Properties predicted by machine learning for materials that may not exist (not simulated directly):

When Cu3CaTe4 (space group P-43m, cubic) is calculated with ML-r²SCAN, the reflectance dip wavelength is 544 nm. We ran ML-r²SCAN on NbVRh2 (space group P4/mmm) and found that its reflectance dip wavelength is 522 nm. When Ba2YAu9 (space group R-3m, rhombohedral) is calculated with ML-r²SCAN, the reflectance dip wavelength is 449 nm. We ran ML-r²SCAN on ZrRuPdAl (space group F-43m, cubic) and found that its reflectance dip wavelength is 567 nm.